ML-HSE06 with spin–orbit coupling predicts that the Ga0.875In0.125As/Al0.75In0.25Sb interface on a (001) In0.25Al0.75Sb substrate (remark: this method failed a lab check) has a conduction band discontinuity ΔE_c (positive if higher in the second layer) of 1.54 eV. ML-r2SCAN with HSE06's shift predicts that amorphous As17Hf16Sn6Se61 (remark: a learned potential made the glass; this method failed a lab check) has a predicted optical band gap (Tauc) of 1.62 eV.